Estimated by a model fitted to DFT

When niobium replacing hafnium paired with hydrogen at an interstitial site in polar orthorhombic HfO2 (space group #29) is calculated with ML-predicted HSE06 hybrid DFT, the E_b (> 0 is attractive) for (Nb_Hf–H_i)⁰ formed from Nb_Hf⁺¹ + H_i⁻¹ is 0.69 eV.